Machine-learning estimates for possibly hypothetical materials (not simulated directly).

[ML-DFT-r2SCAN] orthorhombic Rb₂Zn(N₃)₄ (space group Pca2₁, No. 29): ε_∞ = 2.6
[ML-DFT-r2SCAN] tetragonal CaZrBe₆N₆ (space group P4/nmm, No. 129): ε_∞ = 5.4
[ML-DFT-r2SCAN] orthorhombic GdAlO₃ (space group Pcca, No. 54): ε_∞ = 3.6
[ML-r2SCANh] trigonal ZrZnSiO (space group P3m1, No. 156): ε_∞ = 15